At the ML-DFT (r2SCAN) level, orthorhombic PtPd5Zn6 (Cmmm, orthorhombic) shows a solar absorptance α_s (opaque) of 32 %.

According to ML-DFT (r2SCAN), orthorhombic Pt6Y5 (Cmmm, orthorhombic) has a solar absorptance α_s (opaque) of 46 %.

At the ML-DFT (r2SCAN) level, orthorhombic Ga7In2Ca3Sr14 (Immm, orthorhombic) shows a solar absorptance α_s (opaque) of 44 %.

According to ML-DFT (r2SCAN), monoclinic Zn4Ga2Sc3 (C2/m, monoclinic) has a solar absorptance α_s (opaque) of 44 %.

At the ML-DFT (r2SCAN) level, Ca6CoNiSn2 (I4/mmm) shows a solar absorptance α_s (opaque) of 48 %.

According to ML-DFT (r2SCAN), orthorhombic PtLuGe (Pnma, orthorhombic) has a solar absorptance α_s (opaque) of 49 %.

According to ML-DFT (r2SCAN), Cr (Im-3m) has a solar absorptance α_s (opaque) of 48 %.

At the ML-DFT (r2SCAN) level, La2Pd3GaSi4 (P2/m) shows a solar absorptance α_s (opaque) of 44 %.

According to ML-DFT (r2SCAN), tetragonal CoNb2B2 (P4/mbm, tetragonal) has a solar absorptance α_s (opaque) of 46 %.

At the ML-DFT (r2SCAN) level, orthorhombic GaBa2Ag3 (Pmm2, orthorhombic) shows a solar absorptance α_s (opaque) of 38 %.

At the ML-DFT (r2SCAN) level, orthorhombic InAg7Sb2P2 (Cmmm, orthorhombic) shows a solar absorptance α_s (opaque) of 43 %.

At the ML-DFT (r2SCAN) level, hexagonal FeSc4GeC2 (P-6m2, hexagonal) shows a solar absorptance α_s (opaque) of 49 %.

At the ML-r²SCAN+rVV10 level, InAu2PtTe4 (R-3m) shows a solar absorptance α_s (opaque) of 40 %.

According to ML-DFT (r2SCAN), orthorhombic RuCo3Fe2Zn2 (Pmmm, orthorhombic) has a solar absorptance α_s (opaque) of 37 %.

According to ML-DFT (r2SCAN), tetragonal Ca3ScGe (P4/nmm, tetragonal) has a solar absorptance α_s (opaque) of 48 %.

At the ML-DFT (r2SCAN) level, SrSbSc4 (Cmcm) shows a solar absorptance α_s (opaque) of 50 %.

At the ML-DFT (r2SCAN) level, Nb4Mo3Ir (Pmmm) shows a solar absorptance α_s (opaque) of 33 %.

At the ML-DFT (r2SCAN) level, tetragonal Ni7GaZnAl6Sb5 (I4/mmm, tetragonal) shows a solar absorptance α_s (opaque) of 42 %.

At the ML-DFT (r2SCAN) level, hexagonal CdBaGe (P63/mmc, hexagonal) shows a solar absorptance α_s (opaque) of 55 %.

According to ML-DFT (r2SCAN), monoclinic AlRhTm (C2/m, monoclinic) has a solar absorptance α_s (opaque) of 41 %.

At the ML-DFT (r2SCAN) level, tetragonal Al7AuCa2 (P4mm, tetragonal) shows a solar absorptance α_s (opaque) of 39 %.

According to ML-DFT (r2SCAN), tetragonal V2ZrN (P4/nmm, tetragonal) has a solar absorptance α_s (opaque) of 43 %.

At the ML-DFT (r2SCAN) level, AgRhGa5 (P4/mmm) shows a solar absorptance α_s (opaque) of 30 %.

According to ML-DFT (r2SCAN), monoclinic Zn2Ir2Ni3 (C2/m, monoclinic) has a solar absorptance α_s (opaque) of 33 %.